ML-r²SCAN gives Na3Y3(BO3)4 (space group P63mc) an elastic constant (C44) of 34.9 GPa.
ML-r²SCAN gives In2GeTe (space group P6_3/mmc) an elastic constant (C44) of 21.9 GPa.
ML-r²SCAN gives Ti3Y4CO14 (space group R-3m) an elastic constant (C44) of 93.9 GPa.
ML-r²SCAN predicts that Mn3Fe3Ir3Rh2Au3 (space group P63/m) has an elastic constant (C44) of 75.7 GPa.
ML-r²SCAN gives SrCu2As2 (strontium copper arsenide) (space group I4/mmm) an elastic constant (C44) of 28.7 GPa.
ML-r2SCAN+rVV10 predicts that C12H14AgF6N6Sb (space group C2/c) has an elastic constant (C44) of 6.1 GPa.
ML-r²SCAN predicts that Ti2NiCr (space group F-43m) has an elastic constant (C44) of 59.9 GPa.
ML-r²SCAN predicts that Ca6PdIn2 intermetallic (space group P-62m) has an elastic constant (C44) of 21.5 GPa.
ML-r²SCAN gives Ta5NbRu2 (space group I4/mmm) an elastic constant (C44) of 89.6 GPa.
ML-r2SCAN+rVV10 gives TmGe2AsOs2S6 (space group Pnma) an elastic constant (C44) of 63.4 GPa.
ML-r²SCAN gives AlRh2Ir (space group P4/mmm) an elastic constant (C44) of 175.5 GPa.
ML-r²SCAN predicts that LaIr2GaSi (space group Pn-3) has an elastic constant (C44) of 52.9 GPa.
ML-r²SCAN gives La2Y3Cd2Mo5Ir3 (space group Imma) an elastic constant (C44) of 40.5 GPa.
ML-r²SCAN gives Nb2N (space group P-3m1) an elastic constant (C44) of 110.9 GPa.
ML-r2SCAN+rVV10 and r2SCAN predicts that ordered RbYSe1.5S0.5 (space group P3m1) has an elastic constant (C44) of 27.0 GPa.
ML-r²SCAN gives Ta5Ru3 (space group Im-3m) an elastic constant (C44) of 97.4 GPa.
ML-r2SCAN+rVV10 predicts that GaZr2Ba4Sb5As (space group P4mm) has an elastic constant (C44) of 16.5 GPa.
ML-r²SCAN gives BaMgO2 (barium magnesium oxide) (space group Pnma) an elastic constant (C44) of 43.1 GPa.
ML-r²SCAN predicts that ordered Sr0.5Ca0.5ZnAs (space group P-3m1) has an elastic constant (C44) of 32.1 GPa.
ML-r2SCAN+rVV10 gives SrMoAs2 (space group I-42d) an elastic constant (C44) of 16.7 GPa.
ML-r2SCAN+U predicts that AgW3Cl9 (space group P-31m) has an elastic constant (C44) of 6.9 GPa.
ML-r²SCAN predicts that GaIn4Ti4Zr12Ba3 (space group P4/mmm) has an elastic constant (C44) of 34.5 GPa.
ML-r2SCAN+U predicts that Sr4Ta2O9 (strontium tantalum oxide) (space group P-3c1) has an elastic constant (C44) of 36.5 GPa.
ML-r²SCAN predicts that LaAu5Ga2Sn intermetallic (space group P4/mmm) has an elastic constant (C44) of 23.8 GPa.
ML-r2SCAN+rVV10 gives C4H16Cl2NiN4O8 (space group P-1) an elastic constant (C44) of 10.9 GPa.
ML-r²SCAN predicts that ScLaSi (scandium lanthanum silicide) (space group Pnma) has an elastic constant (C44) of 41.5 GPa.
ML-r²SCAN predicts that SnCo2As2 (space group I4/mmm) has an elastic constant (C44) of 29.9 GPa.
ML-r²SCAN gives Ba2SnIr2In3 (space group Cm) an elastic constant (C44) of 41.2 GPa.
ML-r²SCAN gives Ni8PbAl2 intermetallic (space group C2/m) an elastic constant (C44) of 77.9 GPa.
ML-r2SCAN+U gives La2ZnMgO6 (space group C2/m) an elastic constant (C44) of 56.8 GPa.
ML-r²SCAN predicts that BaMn4P2 (barium manganese phosphide) (space group Cmmm) has an elastic constant (C44) of 33.3 GPa.
ML-r²SCAN predicts that Co3VS4 (space group P-43m) has an elastic constant (C44) of 24.9 GPa.